Estimates, from a fitted model

Columns: ML-estimated total thermal conductivity [W/(m K)]; ML-estimated characteristic Debye temperature [K]; ML-estimated average volume per atom [Å^3]; ML-estimated bulk modulus [GPa]
Yb5In2Bi6 = 5.4 140 30.2 54
Pd0.05Pt0.95Pb0.94O2 = 3.5 220 15.02 96
Ti5GaSb2 [#140] = 6.4 350 17.89 117
Ga0.81Zr0.19Te = 1.5 190 28.0 31.2
YSc2Ge2BiO10 = 1.8 430 13.07 131
NaYSe2 = 3.1 270 25.4 40.9
In3Ag6Al10 = 64 280 18.09 86
Ba0.97Sr0.03O = 1.7 290 21.2 74
Dy0.01Yb0.99PO4 = 5.3 490 11.58 147
Ni2Sn = 30 310 13.53 156
Al2PdF8 = 4.3 470 11.90 47.8
TmRuP = 12 330 16.88 164
Na3PrBi2 = 1.3 190 29.4 32.4
SrBiO2(NO3) = 1.2 260 14.82 45.7
NaBi3F10 = 0.76 250 13.99 52
Li2Mg2Al6Ga3P11 = 4.8 450 19.65 72